H3HgMnO11V2 (space group P-1)
functional: ML-DFT-HSE06
predicted energy band gap: 2.67 eV

GdO6Sc3 (space group Ia-3)
functional: ML-DFT-r2SCAN
remark: without LO-TO splitting
maximum zone-center phonon frequency (no LO-TO splitting): 651 cm⁻¹

KSmTe2 (space group R-3m), bismuth on the tellurium site
functional: an ML model of the study of a defect (r2SCAN+rVV10, against HSE06's band edges, with one trapped carrier's self-interaction removed)
remark: further charges may be stable
defect formation enthalpy at mid-gap EF under the growth conditions most favourable to the defect: 0.99 eV

Ru2Si on ZnO(10-10)
functional: ML-DFT-r2SCAN
interface energy E_int: 1.43 J/m^2

BeGeSb2 (space group I-42d), lithium on the beryllium site
functional: ML-r2SCAN with HSE06 band edges
remark: further charges may be stable
(0/−) charge transition level above the VBM: 0.01 eV

Ga5O14Y3Zr (space group P321), (11-20) surface
functional: an ML model of the study of adsorption in HSE06+D4 (starting from r2SCAN's structures)
ΔE_ads of H (HSE06-D4): -0.24 eV

Fe3MnZr2 (space group R-3m), neutral iron vacancy, Fe-rich chemical potentials
functional: ML-DFT-r2SCAN
defect formation energy: 2.80 eV

Ag2CdGeS4 (space group Pc)
functional: ML-DFT-r2SCAN
remark: without LO-TO splitting
maximum zone-center phonon frequency (no LO-TO splitting): 381 cm⁻¹

BeF18In6SiZn3 (space group P-1), at 300 kelvin
functional: ML-DFT-r2SCAN
lattice thermal conductivity without isotope scattering: 0.56 W/(m·K)

Be4P4Si (space group P-42m), antisite phosphorus on the beryllium sublattice
functional: ML-DFT-HSE06
remark: further charges may be stable
(0/−) charge transition level above the VBM: 1.22 eV

Ba3Ti2O7 (space group Fmm2), K on Ba's site, in the growth that favours it most
functional: ML-r2SCAN with HSE06 band edges
remark: further charges may be stable
energy of defect formation with the Fermi level at the gap centre: -0.07 eV

Ac2Rh2TaReO12 (space group P2)
functional: ML-PBE0
static relative permittivity: 19.8

Os(0001)/Ta2C(0001) (anti-CdI2 structure) stack
functional: ML-r2SCAN+rVV10
remark: this method failed a lab check
work of separation W_sep: 6.40 J/m^2

Immm K2PtS2(011) on P21/c GeS2(001)
functional: ML-r2SCAN+rVV10 with HSE06 band edges
valence band lineup (film measured from the substrate): 2.56 eV

HfO2(010) (Pbca) on top of GaSe(0001) (P63/mmc)
functional: ML-r2SCAN+rVV10 with HSE06 band edges
valence band lineup (film measured from the substrate): -2.86 eV

FeNi2S2 (space group P4/mmm), (115) surface
functional: ML-RPBE
E_ads of OH (RPBE): 0.40 eV

CsO5Sr2Ta (space group Immm)
functional: ML-DFT-r2SCAN
mh: 4.8 m0

ordered ZnSe0.25S0.75 (space group R3m), (11-20) surface
functional: ML-DFT-r2SCAN
E_vac − E_VBM: 6.13 eV

Rb8Sr5Al2Cu4Bi2As8 (space group R3)
functional: ML-DFT-HSE06
predicted energy band gap: 1.28 eV

La2O5Sn2 (space group F222)
functional: ML-r2SCAN+rVV10
B0: 60 GPa

RbBa2Sr2Ca2H5S4 (space group Ccce)
functional: ML-DFT-r2SCAN
high-frequency dielectric constant ε∞ (r2SCAN): 3.97

Cu5Sc6Si (space group Cmmm), (101) surface
functional: ML-DFT-r2SCAN
work function φ: 3.34 eV

Ce2Cl15KNa2Tl4 (space group P-1)
functional: ML-r2SCAN and r2SCAN+rVV10
static relative permittivity: 11.0

MnCoGe2 (space group P21/m)
functional: ML-DFT-r2SCAN
shear modulus μ: 63 GPa

Cu4Pd7Rh (space group P-1), (010) surface
functional: ML-RPBE
nitrogen adsorption energy calculated with the RPBE functional: 0.49 eV

O31Si16 (space group C2), (11-1) surface, from the bulk band edges
functional: ML-DFT-r2SCAN
E_vac − E_VBM: 7.73 eV

V5Bi4 (space group I4/m)
functional: ML-DFT-r2SCAN
remark: without LO-TO splitting
maximum zone-center phonon frequency (no LO-TO splitting): 253 cm⁻¹

Ag2CsGaLi2S4 (space group P21/c), temperature: 300
functional: ML-r2SCAN+rVV10
isotopically pure average lattice thermal conductivity at 300 K (r2SCAN, BTE): 0.51 W/(m·K)

amorphous Al2O3 with a Rh3Zr metal gate
functional: ML-DFT-r2SCAN
remark: a learned potential made the glass; this method failed a lab check
EWF: 4.45 eV

C18CaMo4Ti2 (space group P-3m1)
functional: ML-r2SCAN, quasi-harmonic to first order
mean linear thermal expansion coefficient at 300 K from r2SCAN: 5.4 10⁻⁶/K

non-crystalline Ni–La–Hf (78 at.% Ni, 15 at.% La and 7 at.% Hf)
functional: ML-DFT-r2SCAN
remark: a learned potential made the glass
material density: 8.99 g/cm^3

Au(111) on Nb2O5(110) (B-type pentoxide structure)
functional: ML-r2SCAN+rVV10 with HSE06 band edges
Schottky barrier Φn: 1.93 eV